Sr₃Y₂Si₃ (Cmce, No. 64)
functional: ML-r2SCAN+rVV10
rigidity modulus: 26.8 GPa

Ca₃Rh₂Mg₄ (C2/m, No. 12)
functional: ML-DFT-r2SCAN
rigidity modulus: 19.2 GPa

LuPd₅ (P6/mmm, No. 191)
functional: ML-DFT-r2SCAN
rigidity modulus: 51 GPa

Hf₁₁TiN₁₆ (P4̄, No. 81)
functional: ML-DFT-r2SCAN
rigidity modulus: 120 GPa